These calculated values have been blurred a little, so none is exact

1. rhombohedral LaAlO3 (R-3c, #167), complex formed by H in an interstitial position and a missing Al atom: approximate DFT-HSE06 (remark: the host may rearrange around v_Al–H_i(+1)) complex binding energy (v_Al^0 + H_i^+ ⇌ (v_Al–H_i)^+, positive means attraction) 1.79 eV
2. baddeleyite-type HfO2, complex formed by a Zr atom occupying a Hf lattice site and an Al atom occupying a Hf lattice site: approximate DFT-HSE06 (remark: the host may rearrange around Al_Hf–Zr_Hf(+1); the host may rearrange around Al_Hf(+1)) complex binding energy (Al_Hf^+ + Zr_Hf^0 ⇌ (Al_Hf–Zr_Hf)^+, positive means attraction) 0.2 eV
3. 2H-MoS2 (P63/mmc), Nb on Mo's site next to O on S's site: approximate DFT-HSE06 complex binding energy (neutral defects, positive means attraction) -0.11 eV
4. ordered Hf0.5Zr0.5O2 (Pc, #7), complex formed by an Y atom occupying a Hf lattice site and a C atom occupying an O lattice site, ordered alloy structure: approximate DFT-HSE06 complex binding energy (C_O^- + Y_Hf^- ⇌ (C_O–Y_Hf)^2-, positive means attraction) -0.39 eV